Estimates from a network trained on simulations for possibly hypothetical materials:

ML-r²SCAN+rVV10 with HSE06 band edges gives the Ag2F(01-11)/SnSe2(0001) interface (remark: this method failed a lab check) an electron barrier of 0.03 eV.
ML-r²SCAN+rVV10 with HSE06 band edges predicts that the Ag2F(01-11)/K2Se(111) interface (remark: this method failed a lab check) has an electron barrier of 1.45 eV.
ML-r²SCAN+rVV10 with HSE06 band edges gives Im-3m Ta(110) on P63/mmc AgCoO2(0001) (remark: this method failed a lab check) an electron barrier of 1.47 eV.
ML-r²SCAN+rVV10 with HSE06 band edges predicts that I4/mcm Ta2B(101) on Pna21 BiInO3(100) (remark: this method failed a lab check) has an electron barrier of 1.59 eV.